Surrogate-model predictions

At the ML-estimated r²SCAN+rVV10 level, the PdHg(110)/ZnTiO3(0001) interface (remark: this method failed a lab check: work of separation) shows an interfacial work of separation of 0.9 J m⁻².